Surrogate-model predictions

Crystal & Functional & Remark & Ideal work of separation [J m⁻²] \\
\hline
BaSnO$_{3}$ (100) on top of PrOI (001) & ML-predicted r2SCAN+rVV10 & - & 0.38 \\
TiH$_{2}$ (101) on top of LaBr$_{3}$ (11$\bar{2}$0) & ML-predicted r2SCAN+rVV10 & this method failed a lab check: work of separation & 0.34 \\
Pt (100) on top of YbIn (100) & ML-predicted r2SCAN+rVV10 & - & 3.99 \\
ZrTe (10$\bar{1}$1) on top of Mo$_{3}$B$_{2}$ (110) & ML-predicted r2SCAN+rVV10 & - & 3.33 \\
Ti-terminated Ti$_{2}$SnC (0001) (211 MAX type) with an Au (111) overlayer & ML-predicted r2SCAN+rVV10 & this method has passed no lab check, and failed one on pairs that react & 3.89 \\
CaWO$_{4}$ (001) (scheelite type) with an Ag (001) overlayer & ML-predicted r2SCAN+rVV10 & this method failed a lab check: a work of adhesion's change between two substrates & 0.5 \\
Ni$_{2}$In$_{3}$ (01$\bar{1}$1) on top of SiC (100) (F$\bar{4}$3m) & ML-predicted r2SCAN+rVV10 & this method failed a lab check: work of separation & 3.41 \\
CuAu$_{3}$ (111) on top of DyH$_{2}$ (111) & ML-predicted r2SCAN+rVV10 & - & 2.3 \\